Estimated by a model fitted to DFT

We ran ML-HSE06 on a C_La substitution next to a Sr atom occupying a La site in hexagonal La2O3 and found that its energy released by the reaction C_La(+2) + Sr_La(-1) → C_La–Sr_La(+1) is 0.68 eV.
We ran estimated HSE06 on a H_i interstitial beside substitutional Sr on the Ti sublattice in anatase TiO2 (remark: shallow levels aren't counted) and found that its transition level above valence band (+2/+1) is 0.78 eV.
We ran surrogate HSE06 on Li in place of one Zr atom paired with the O vacancy in monoclinic ZrO2 (P21/c) (remark: shallow levels aren't counted) and found that its -1/-2 level below the conduction band minimum is 0.57 eV.
We ran ML-HSE06 on the Se-on-O substitution and one Sn atom in place of a host Hf atom on neighbouring sites in m-HfO2 and found that its complex binding energy with E_F at the host's own trapped hole's level is -0.08 eV.
We ran estimated HSE06 on the nearest-neighbour configuration of the Zn_Si substitutional defect and the Co interstitial in 4H-SiC (remark: shallow levels aren't counted) and found that its +1/0 thermodynamic level (from VBM) is 0.49 eV.
We ran ML-HSE06 on Ba substituting for Ga next to one Zn atom in place of a host Ga atom in wurtzite GaN (P63mc) (remark: shallow levels aren't counted) and found that its location of ε(+1/0) above the valence band edge is 0.26 eV.
When mobile interstitial S [+2] in Y3Al5O12 (Ia-3d) (garnet) is calculated with ML-estimated HSE06, the kinetic barrier to long-range diffusion is 1.31 eV.
When substitutional C on the As sublattice diffusing with a As vacancy in charge state -2 in AlAs (zinc-blende) is calculated with surrogate r2SCAN, the long-range migration barrier is 2.61 eV.
We ran surrogate HSE06 on Ca on the Ga sublattice adjacent to Si on the O sublattice in crystalline InGaZnO4, with Ga and Zn ordered in rows and found that its stabilization energy of the pair in Ca_Ga(-1) + Si_O(+2) → Ca_Ga–Si_O(+1) is 1.29 eV.
When the first-neighbour pair formed by an extra Co atom between lattice sites and Mg occupying one Cu site in cuprite (Cu2O) is calculated with ML-estimated HSE06 (remark: shallow levels aren't counted), the charge transition level (+1/0) below the conduction band minimum is 0.8 eV.
We ran surrogate HSE06 on the Lu_Si-N_i pair in α-quartz SiO2 (remark: shallow levels aren't counted) and found that its -1/-2 level relative to the VBM is 5.29 eV.
We ran ML-HSE06 on the Ta_Ga-K_i complex in zinc-blende GaSb (F-43m) and found that its binding energy (positive if they attract) (Fermi level at the valence band's top) is 0.14 eV.